README: all listed values are machine-learned estimates of what the stated method would give and should not be cited as calculations or measurements. Some random noise has been added.

Density functional theory with ML-predicted HSE06 puts the complex binding energy (sum of the two neutral formation energies minus that of the neutral pair) for Si with Mn occupying one Si site sitting right next to substitutional vanadium on the Si site at 3.0 eV.
We report the ML-predicted HSE06 total vacancy-dopant binding energy for the dopant-decorated vacancy Be2BiV in Si (remark: all defects neutral) as about 5.37 eV.
[ML-predicted HSE06] The pair binding strength (energy by which the neutral pair lies below its separate neutral constituents) for a pair of adjacent defects in SiGe, ordered as zinc blende (the real alloy is random) comprising an interstitial Li atom and Br on the Si sublattice is 1.2 eV.
The value we adopt for the ML-predicted HSE06 pair dissociation energy (energy needed to split the neutral pair into isolated neutral defects) of interstitial Li directly beside substitutional Pt on the Si site in SiGe (F-43m) is about 1.59 eV.
Question: For a single Li atom replacing Ge and the Zn interstitial on neighbouring sites in SiGe, ordered as zinc blende (the real alloy is random), what is the defect-pair binding energy (all species neutral, positive for attraction) in ML-predicted HSE06? Answer: 4.1 eV.
The ML-predicted HSE06 value of the neutral-interstitial binding energy for the complex formed when the Ni_i defect joins a single S4V defect in Ge is 1.39 eV.
The table lists the ML-predicted HSE06 defect binding energy (pair and separate parts all uncharged, positive means bound) for the nearest-neighbour configuration of Pd substituting for Si and the Sr-on-Si substitution in silicon as 1.69 eV.
For reference, the ML-predicted HSE06 stepwise interstitial binding energy for interstitial Zr added to a monovacancy with four C substituted in its first shell in Si (Fd-3m) (remark: all defects neutral) is about 5.0 eV.
In the case of Li at an interstitial site bound to a dopant-vacancy complex of composition SiV in Ge, the neutral-interstitial binding energy from ML-predicted HSE06 is 1.4 eV.
For the 1NN complex of B at an interstitial site with Cl at an interstitial site in Ge (Fd-3m), we find the ML-predicted HSE06 pair stabilization energy (energy saved by combining two neutral defects into a neutral complex) to be 1.3 eV.
For substitutional Na and the B-on-Ge substitution side by side in germanium (remark: all defects neutral), the pairwise binding energy at the ML-predicted HSE06 level of theory is 0.7 eV.
